Estimated by a model fitted to DFT

zinc-blende CdTe, nearest-neighbor pair of a vacant Cd site and Sn substituting for Cd by ML-HSE06 -> charge-conserving binding energy for Sn_Cd(+2) + v_Cd(0) → Sn_Cd–v_Cd(+2) 0.33 eV
wurtzite GaN, arsenic at a gallium site paired with a Ge_Ga substitution by ML-estimated HSE06 -> Fermi-level-dependent binding energy at mid-gap -0.94 eV